Machine-learning estimates, not calculations

When hafnium diboride (10-11) on top of iron(100) is calculated with surrogate r2SCAN+rVV10, the work of separation is 4.4 J/m².
When Ti3Se4(11-20) on top of thorium(100) is calculated with surrogate r2SCAN+rVV10, the work of separation is 1.8 J/m².